Machine-learned estimates follow: all values approximate what the named method would give, and none is a calculation or measurement. Some random noise has been added.

Note on the complex formed by substitutional phosphorus on the oxygen site and substitutional rhenium on the aluminum site in theta-aluminum oxide: Eb (energy released on pairing) for neutral defects with surrogate HSE06 hybrid DFT is 2.0 eV.
The interfacial work of separation that surrogate r2SCAN meta-GGA assigns to a film of Ir(111) on Na2O(111) with Cr impurities at 5.8e14 cm⁻² at the interface (remark: not checked against measurements) is 2.5 J m-2.
Within surrogate HSE06 hybrid DFT, the E_bind (neutral pair from neutral constituents, positive if bound) for a complex of a substitutional H impurity at the O site and a Sn vacancy in α-stannous oxide comes to 0.67 eV.
The entry for substitutional Ta neighboring substitutional Re in α-Ge records the surrogate HSE06 hybrid DFT association energy (neutral pair from neutral constituents, positive = bound) as about 2.4 eV.
With surrogate HSE06 hybrid DFT, the Eb (> 0 is attractive) for neutral pair from neutral constituents for Be_Ge–Hf_i in zincblende SiGe (modeled as an ordered alloy) is 2.03 eV.
For a system consisting of the Fᵢ–Zn_{Ti} complex in anatase TiO₂ (I4₁/amd), the surrogate HSE06 hybrid DFT pairing energy (neutral pair from neutral constituents, energy cost of separating the pair) is 0.55 eV.
The complex binding energy for neutral pair from neutral constituents (> 0 is attractive) obtained with surrogate HSE06 hybrid DFT for the Mn–Ta complex (Mn_{Zr}–Ta_{i}) in zircon (ZrSiO4) is about 9.1 eV.
With the surrogate HSE06 hybrid DFT functional, the neutral-pair binding energy (positive when the pair is more stable than its separate neutral parts) for the 1NN complex of substitutional Hf on the Mo site with an adsorbed Co atom in 1L-MoSe2 works out to about 1.8 eV.
For the binding energy Eb (> 0 is attractive) for neutral defects for interstitial Ag next to interstitial Mn in 3C-SiC (F-43m), the surrogate HSE06 hybrid DFT value is about 1.96 eV.
The surrogate HSE06 hybrid DFT functional places the neutral-interstitial binding energy for one Zn atom in an interstitial position attached to a cluster of one N substituted next to a vacancy in germanium at about 4.3 eV.
Surrogate r2SCAN+rVV10 relaxed work of adhesion for the Sn(100)/MoB2(10-14) interface with 9.6e14 Al atoms per square centimetre (remark: this method has passed no lab check, and failed one on pairs that react): 1.5 J m-2.
